According to ML-DFT (r2SCAN), Th3TiFeSiIrN3 (space group P4/nmm) has a Young's modulus E of 208 GPa.
At the ML-DFT (r2SCAN) level, AgRhGe (space group Pnma) shows a Young's modulus E of 110 GPa.
At the ML-r2SCAN+rVV10 level, PuSi3I4Br4 (space group C2) shows a Young's modulus E of 13.7 GPa.
According to ML-DFT (LDA), PdW$_{2}$Co$_{2}$NiB$_{3}$ (space group P2$_{1}$/c, No. 14) has a Young's modulus E of 401 GPa.
According to ML-DFT (r2SCAN), intermetallic HfRu$_{4}$Rh (space group Pnnm, No. 58) has a Young's modulus E of 334 GPa.
According to ML-DFT (r2SCAN), Ba2Ir4AlSi (space group P-3m1) has a Young's modulus E of 100 GPa.
At the ML-DFT (r2SCAN) level, SrY$_{2}$H$_{4}$O$_{2}$ (space group I4/mmm, No. 139) shows a Young's modulus E of 131 GPa.
At the ML-DFT (r2SCAN) level, Co$_{3}$Si$_{3}$Ni$_{24}$Ir$_{10}$ (space group P2, No. 3) shows a Young's modulus E of 267 GPa.
According to ML-DFT (r2SCAN), Cd$_{4}$BeSn$_{2}$O$_{8}$(O$_{2}$) (space group P2$_{1}$, No. 4) has a Young's modulus E of 133 GPa.
At the ML-DFT (PBEsol) level, the strontium yttrium nitride Sr$_{2}$Y$_{3}$N$_{4}$ (space group R-3m, No. 166) shows a Young's modulus E of 80 GPa.
At the ML-DFT (r2SCAN) level, the yttrium chromium nickel arsenide YCrNiAs$_{2}$ (space group I-4m2, No. 119) shows a Young's modulus E of 83 GPa.
According to ML-DFT (r2SCAN), Hf2O3 (space group C2/m) has a Young's modulus E of 292 GPa.
According to ML-DFT (PBEsol), CrRh6Cu (space group P4/mmm) has a Young's modulus E of 337 GPa.
According to ML-r2SCAN+rVV10, Ba2CuInS4 (space group P21/c) has a Young's modulus E of 59 GPa.
According to ML-DFT (r2SCAN), the actinium platinum silicide AcPt$_{6}$Si$_{4}$ (space group P-6m2, No. 187) has a Young's modulus E of 128 GPa.
According to ML-DFT (r2SCAN), intermetallic Sr$_{2}$Mg$_{12}$Sn$_{7}$ (space group P-3, No. 147) has a Young's modulus E of 74 GPa.
At the ML-DFT (r2SCAN) level, the yttrium germanide Y$_{10}$Ge$_{17}$ (space group Imm2, No. 44) shows a Young's modulus E of 122 GPa.
At the ML-DFT (r2SCAN) level, Tb$_{2}$Ho$_{3}$Nb$_{12}$Mo$_{18}$O$_{40}$ (space group Pmma, No. 51) shows a Young's modulus E of 260 GPa.
According to ML-DFT (r2SCAN), Hg$_{2}$Bi$_{8}$SnSe$_{3}$S$_{13}$ (space group R3m, No. 160) has a Young's modulus E of 44.5 GPa.
According to ML-DFT (r2SCAN), the iridium magnesium phosphide IrMgP (space group F-43m, No. 216) has a Young's modulus E of 114 GPa.
According to ML-r2SCAN+rVV10, CsKC14Bi6 (space group P6) has a Young's modulus E of 87 GPa.
At the ML-r2SCAN+rVV10 level, Ag2CoGaTe4 (space group P-4m2) shows a Young's modulus E of 36.8 GPa.
At the ML-DFT (r2SCAN) level, the palladium sulfide Pd$_{3}$S (space group I4/mcm, No. 140) shows a Young's modulus E of 89 GPa.
According to ML-DFT (r2SCAN), Al$_{6}$Ni$_{2}$B$_{5}$N (space group C2/c, No. 15) has a Young's modulus E of 275 GPa.
At the ML-r2SCAN+rVV10 level, Hg8Cd3OsTe8S4 (space group Cm) shows a Young's modulus E of 32.5 GPa.
According to ML-r2SCAN+rVV10, Zn5In2Ge2Se3O8 (space group C2) has a Young's modulus E of 84 GPa.
According to ML-r2SCAN+U, the cobalt aluminum hafnium oxide CoAl$_{2}$HfO$_{6}$ (space group Ibca, No. 73) has a Young's modulus E of 253 GPa.
At the ML-DFT (r2SCAN) level, the hafnium tin oxide HfSn$_{2}$O$_{6}$ (space group Pmmm, No. 47) shows a Young's modulus E of 265 GPa.
At the ML-DFT (PBEsol) level, aluminum fluoride oxide (space group P4$_{2}$/mmc, No. 131) shows a Young's modulus E of 245 GPa.
At the ML-r2SCAN+rVV10 level, Cu$_{4}$ZrSe$_{2}$S (space group P2/m, No. 10) shows a Young's modulus E of 79 GPa.
According to ML-DFT (r2SCAN), the neodymium silver germanide NdAgGe (space group P6$_{3}$mc, No. 186) has a Young's modulus E of 114 GPa.
According to ML-DFT (r2SCAN), ZrPdAg2 (space group F-43m) has a Young's modulus E of 97 GPa.